Estimates, from a fitted model

# ML-estimated static dielectric constant; ML-estimated Young's modulus [GPa]
Al3LaCa4S10 is 12.8, 67
ErCr3Ca4O10 is 14.8, 186
FeSeO3 is 11.9, 85
FeK3P2O8 is 8.5, 76
Al0.98F3Y0.02 is 5.01, 120
BaBrCl (barium bromide chloride) is 8.0, 36.4
MnTa3Sr3RbO13 is 32.3, 173
Ir6Cl2S11 is 12.7, 112
La0.86Y1.14O3 is 23.1, 170
MgRb2Si5O12 is 6.2, 98
HoNdO3 (P-3m1, No. 164) is 22.9, 184
Ga1.33Fe0.67O3 (R-3c, No. 167) is 16.8, 242
CoAgAsS4 is 11.1, 47.6
Ba2Ce0.0171NbO6.036TbY0.0009 is 41.2, 196
Bi0.34La0.66VO4 is 21.6, 99
CeGeO4 (cerium(IV) germanate) is 15.8, 175
Zn0.8Fe0.2S is 9.3, 80
TiTaDyS6 (Pnma, No. 62) is 39.4, 74
KSb3Se2O12 is 10.8, 67
YbH3 (ytterbium trihydride) is 13.6, 87
CsSbSeO2 is 10.7, 25.2
PbV0.06Ge0.94TeO6 is 22.8, 124
ScSbTeSe2 is 51, 52
Mg2PdF6 is 5.3, 112